Estimates from a network trained on simulations for known or invented materials (not simulated directly)

crystal & symmetry & system & theory & remark & result \\
\hline
MoAs4 & #164 & (10-13) surface plane & ML-r²SCAN+rVV10 & - & WF 4.82 eV \\
amorphous As54Ti46 oxynitride with 21% N & - & - & an ML model of a learned potential & - & mass per unit volume 4.21 g/cc \\
crystalline MoZrC2/a-Al2O3 stack & - & - & ML-r2SCAN & a learned potential made the glass; this method failed a lab check & effective work function 3.96 eV \\
CsRuO(PO4) & P212121 & at 300 K & ML-r²SCAN+U & - & isotopically pure κph 1.42 W/m·K \\
HgCdTe2 (112) (P-4m2) [zincblende (110)] covered by CuAlS2 (110) (I-42d), fit 2 & - & - & ML-r²SCAN+rVV10 & this method failed a lab check & interfacial work of separation 0.28 J/m² \\
BaAu6In4 & #174 & - & ML-r2SCAN & - & plasma frequency ωp 4.52 eV \\
glassy SiO2-Al2O3-Ga2O3 (molar ratio 90.1:7.1:2.7) & - & - & ML-r²SCAN+rVV10 & a learned potential made the glass & Young's modulus 70 GPa \\
CaP2In4 & #71 & - & ML-r2SCAN & - & bulk modulus K 46.5 GPa \\
SiO2/HfO2 (amorphous, oxide dipole layer with C/Sn = 50/50) & - & - & ML-r2SCAN & a learned potential made the glass; this method failed a lab check; the HfO2 is largely crystalline & threshold-voltage change (ΔVTH) -0.235 V \\
Ti3Fe2AlB4 & #194 & (10-14) surface plane & ML-r2SCAN & - & E_surf 2.75 J/m² \\
Rb2Pt5S6 & #14 & - & ML-r2SCAN & - & estimated bandgap energy 1.40 eV \\
Ca3Co2O5I2 (2L) & - & - & ML-r²SCAN+rVV10 & this method failed a lab check & work of adhesion 0.292 J/m² \\
Zn4Te3Se & #121 & - & ML-HSE06 & - & ΔEf -0.67 eV per atom \\
Eu4Ga3Cu4Ag12Sn & #65 & - & ML-r2SCAN & - & plasma frequency ωp 3.48 eV \\
CdSe0.8125S0.1875/Hg0.125Cd0.875Se0.0625Te0.9375 heterostructure on a (001) In0.75Ga0.25Sb substrate & - & - & ML-HSE06+SOC & this method failed a lab check & valence band offset Ev(CdS0.1875Se0.8125) − Ev(Hg0.125Cd0.875Se0.0625Te0.9375) -0.57 eV \\
amorphous Hf38Zr37Ti25 oxide & - & - & ML-r²SCAN with HSE06's shift & a learned potential made the glass; this method failed a lab check & estimated optical band gap (Tauc) 4.36 eV \\
RbEuS2 & #166 & (10-14) surface plane & ML-r²SCAN+rVV10 & - & WF 4.45 eV \\
P63mc BeO(11-20) on I-42d CuInS2(101) & - & - & ML-r²SCAN+rVV10 with HSE06 band edges & - & valence band offset Ev(BeO) − Ev(CuInS2) -3.26 eV \\
PuSn3O8 & #71 & (010) surface plane & ML-r2SCAN & - & E_surf 1.13 J/m² \\
amorphous As24Ga6Te70 & - & - & ML-r²SCAN+rVV10 & a learned potential made the glass & Young's modulus 19.9 GPa \\
BaMg2As2 & #139 & (001) surface plane & ML-r²SCAN+rVV10 & - & valence band maximum below the vacuum level 2.13 eV \\
CaSiN2 & #64 & Ta at the Si position & ML-HSE06 & further charges may be stable & donor level (1+/0) above Ev 3.35 eV \\
CdInSbTe & #160 & H at the Te position, under the most favorable growth conditions for the defect & ML-r²SCAN+rVV10 with HSE06 band edges & further charges may be stable & defect formation energy E^f for a mid-gap Fermi level 1.75 eV \\
Sr3PbO4 & #217 & - & ML-r²SCAN, without spin-orbit coupling, over all directions & - & me* 0.57 mₑ \\
solid solution of zirconium in nickel at a temperature of 700 K & - & - & ML-r2SCAN & - & segregation free energy at grain boundaries (ΔF_seg) -1.13 eV \\
CdGa2Se4 & #166 & Cd-on-Ga antisite defect & ML-DD-RSH-CAM & further charges may be stable & acceptor level (0/1-) above Ev 0.35 eV \\
Ag4Cd4In3AlTe6S6 & #1 & - & ML-r2SCAN & - & estimated bandgap energy 0.97 eV \\
AlP0.125As0.875/Al0.375In0.625P heterostructure on a (001) GaAs substrate & - & - & ML-HSE06+SOC & this method failed a lab check & valence band offset Ev(AlAs0.875P0.125) − Ev(In0.625Al0.375P) 0.03 eV \\
La7Ru2Ga2 & #44 & (031) surface plane & ML-r2SCAN & - & WF 2.76 eV \\
Lu9GeS12O2 & #36 & - & ML-r²SCAN+U & - & mh 3.4 mₑ \\
UMoC2 & Pnma & (103) surface & ML-r2SCAN & - & E_surf 2.53 J/m² \\
glassy SiO2-Ga2O3-B2O3 (molar ratio 63.9:26.5:9.5) & - & - & ML-r2SCAN & a learned potential made the glass & static relative permittivity εr 5.80 \\